Surrogate-model predictions

crystal & method & ideal work of separation [J/m^2] \\
\hline
ScTe (10-11) deposited on CaAg (001) & ML-predicted r2SCAN+rVV10 & 1.19 \\
Pt$_2$Si (112) deposited on β-W (110) & ML-predicted r2SCAN+rVV10 & 4.3 \\